crystal; method; γ_int [J m⁻²]
PtGa2 in contact with GaN(000-1); ML-r²SCAN; 1.51
Y3Au2 in contact with Si(100); ML-r²SCAN; -0.34
IrSn in contact with Si(100), with Ge segregated at the interface; ML-r²SCAN; 0.14
ErPt2 in contact with GaN(000-1); ML-r²SCAN; 1.08
Zr2Pd in contact with Si(110); ML-r²SCAN; -0.37
TaB2 on Si(110), with segregated W; ML-r²SCAN; 1.06
MoPt2Si3 on ZnTe(110); ML-r²SCAN; 0.99
TiN in contact with 4H-SiC(0001); ML-r²SCAN; 1.05
Sc5Sn3 in contact with Si(110); ML-r²SCAN; 0.15
MgGa2 in contact with AlN(10-10); ML-r²SCAN; 1.67
Ir in contact with ZnO(0001); ML-r²SCAN; 2.38
TiZn3 in contact with InAlP2(001); ML-r²SCAN; 0.26
ZrPt3 in contact with c-BN(110); ML-r²SCAN; 3.76
PtGe in contact with In2AsP(110); ML-r²SCAN; 0.58
TiAl2 in contact with CdSe(0001); ML-r²SCAN; 0.46
ScGa3 in contact with Ga2AsSb(001); ML-r²SCAN; 0.45
ZrOs2 in contact with CdZnTe2(110); ML-r²SCAN; 0.86
PtSn4 in contact with Cd2SeTe(001); ML-r²SCAN; 0.52
YB12 on ZnO(0001); ML-r²SCAN; -2.03
ScPd in contact with InAs(110); ML-r²SCAN; -0.16
VB on AlAs(001); ML-r²SCAN; 2.45
LaZn in contact with 6H-SiC(0001); ML-r²SCAN; 1.37
PdGa on InAlP2(110); ML-r²SCAN; 0.89
V on ZnO(000-1); ML-r²SCAN; -2.80